Values estimated by a neural network for known or invented materials (not simulated directly)

Q: What does ML-r2SCAN+U+rVV10 give for O₆SiSr₂Ti in C2 (for T = 300 K)?
A: The isotopically pure lattice thermal conductivity is 4 W/(m K).

Q: What does ML-r2SCAN+U give for HfTi2O5 in P63/mmc (at 300 K)?
A: The isotopically pure lattice thermal conductivity is 10 W/(m K).

Task: estimate the ML-r2SCAN meta-GGA result for Ag₂BGaO₄ in P1̄ (for T = 300 K).
Answer: isotopically pure lattice thermal conductivity 1.8 W/(m K)

Q: What does ML-r2SCAN meta-GGA give for SrCaSiO4 in Pnma (at 300 K)?
A: The isotopically pure lattice thermal conductivity is 5 W/(m K).

Q: What does ML-r2SCAN+rVV10 give for Ca₄P₄Si in P4̄3n?
A: The mean lattice thermal conductivity with one isotope of each element at 300 K by the Boltzmann equation in r2SCAN is 4 W/(m K).

Task: estimate the ML-r2SCAN meta-GGA result for AlNb₃O₉ in P2₁.
Answer: mean lattice thermal conductivity with one isotope of each element at 300 K by the Boltzmann equation in r2SCAN 2.2 W/(m K)

Task: estimate the ML-r2SCAN meta-GGA result for Hg₃S₈W₄ in R3m (for T = 300 K).
Answer: isotopically pure lattice thermal conductivity 8 W/(m K)

Task: estimate the ML-r2SCAN+U result for CdF₂Fe₂O₇P₂ in Pmmn (for T = 300 K).
Answer: isotopically pure lattice thermal conductivity 2.1 W/(m K)

Task: estimate the ML-r2SCAN meta-GGA result for ZnBe4S5 in Cmc21 (at 300 K).
Answer: isotopically pure lattice thermal conductivity 28 W/(m K)

Task: estimate the ML-r2SCAN meta-GGA result for trinickel tellurate (Ni₃TeO₆) in R3̄ (for T = 300 K).
Answer: isotopically pure lattice thermal conductivity 9 W/(m K)

Task: estimate the ML-r2SCAN meta-GGA result for iron(III) tellurate (Fe₂TeO₆) in P321 (for T = 300 K).
Answer: isotopically pure lattice thermal conductivity 10 W/(m K)

Task: estimate the ML-r2SCAN meta-GGA result for MoN₄Sr₃ in Pbca.
Answer: mean lattice thermal conductivity with one isotope of each element at 300 K by the Boltzmann equation in r2SCAN 1.9 W/(m K)

Task: estimate the ML-r2SCAN meta-GGA result for magnesium zirconium molybdate (MgZrMo₃O₁₂) in P3̄m1.
Answer: mean lattice thermal conductivity with one isotope of each element at 300 K by the Boltzmann equation in r2SCAN 1.5 W/(m K)

Q: What does ML-r2SCAN+rVV10 give for Cd₂F₈Sn in P1̄ (for T = 300 K)?
A: The isotopically pure lattice thermal conductivity is 1.8 W/(m K).

Q: What does ML-r2SCAN+U give for Mg6ZnFeO8 in P4/mmm (at 300 K)?
A: The isotopically pure lattice thermal conductivity is 22 W/(m K).

Task: estimate the ML-r2SCAN meta-GGA result for Ag₂CuS₄Sb in I4̄2m (for T = 300 K).
Answer: isotopically pure lattice thermal conductivity 0.9 W/(m K)